Surrogate-model predictions

ML-r²SCAN+rVV10 gives a Mo₃Al₂C (100)/Zr₅Te₆ (112̄0) junction a work of separation per unit area of 3.2 J/m2. ML-r²SCAN+rVV10 predicts that an Ag (100)/CuInSe₂ (101) junction (remark: this method failed a lab check: work of separation) has a work of separation per unit area of 1.1 J/m2. ML-r²SCAN+rVV10 gives a tetragonal GeO₂ (100)/MnO (100) junction a work of separation per unit area of 0.8 J/m2. ML-r²SCAN+rVV10 gives a SrAg₅ (0001)/Bi₂Te₃ (0001) junction (remark: this method failed a lab check: work of separation) a work of separation per unit area of 0.9 J/m2. ML-r²SCAN+rVV10 predicts that Li (110) deposited on Ta₃N₅ (110) (remark: this method failed its lab check) has an interface separation energy of 1.7 J/m2. ML-r²SCAN+rVV10 predicts that Pca21 PtGeSe(010) on F-43m TmNiSb(100) has a work of separation per unit area of 1.9 J/m2. ML-r²SCAN+rVV10 gives a NbAu₂ (101̄0)/Cu₃Sn (001) junction a work of separation per unit area of 3.3 J/m2. ML-r²SCAN+rVV10 predicts that a NaN₃ (011̄2)/Pb₂OClF (010) junction has a work of separation per unit area of 0.3 J/m2. ML-r²SCAN+rVV10 gives a TiSi₂ (010) (Cmcm)/NbIr (101) junction a work of separation per unit area of 4.5 J/m2. ML-r²SCAN+rVV10 predicts that Fm-3m HfN(100) on I4/mcm Ba3SiO5(001) (remark: this method failed a lab check: work of separation) has a work of separation per unit area of 1.3 J/m2. ML-r²SCAN+rVV10 gives a MoC (101̄0)/YNi₂ (110) junction a work of separation per unit area of 4.7 J/m2. ML-r²SCAN+rVV10 predicts that I-42m Cu2CdGeSe4(001) on Fm-3m Mg2Ge(111) has a work of separation per unit area of 0.9 J/m2. ML-r²SCAN+rVV10 predicts that a NiSi (111)/NdTe (100) junction has a work of separation per unit area of 2 J/m2. ML-r²SCAN+rVV10 predicts that a LuMg (100)/Pd (100) junction has a work of separation per unit area of 4.8 J/m2. ML-r²SCAN+rVV10 predicts that a NbRu (101)/Mo₂C (101) junction has a work of separation per unit area of 4.8 J/m2. ML-r²SCAN+rVV10 gives a BaNb₄O₆ (001)/Ru (101̄1) junction a work of separation per unit area of 2.3 J/m2. ML-r²SCAN+rVV10 gives a ZrIr₃ (100)/Zn (0001) junction a work of separation per unit area of 3.8 J/m2. ML-r²SCAN+rVV10 predicts that Pnnm NiSb2(010) on I4/mmm K2HgO2(110) (remark: this method failed a lab check: work of separation) has a work of separation per unit area of 0.5 J/m2. ML-r²SCAN+rVV10 predicts that a ScNi₂ (100)/CuAu₃ (111) junction has a work of separation per unit area of 3.4 J/m2. ML-r²SCAN+rVV10 gives Pbcn W2C(101) on Pbcn MgTe2O5(010) (remark: this method failed a lab check: work of separation) a work of separation per unit area of 2.5 J/m2. ML-r²SCAN+rVV10 gives Fm-3m TaN(100) on R-3m B(01-12) (remark: this method failed a lab check: work of separation) a work of separation per unit area of 3.1 J/m2. ML-r²SCAN+rVV10 gives a PdF₄ (110)/SrMoO₄ (101) junction a work of separation per unit area of 0.7 J/m2. ML-r²SCAN+rVV10 predicts that a Pd₇Se₄ (110)/KCuO₂ (110) junction (remark: this method failed a lab check: work of separation) has a work of separation per unit area of 0.9 J/m2. ML-r²SCAN+rVV10 predicts that P6322 Ni3N(0001) on P63/mmc Lu(0001) has a work of separation per unit area of 5.5 J/m2.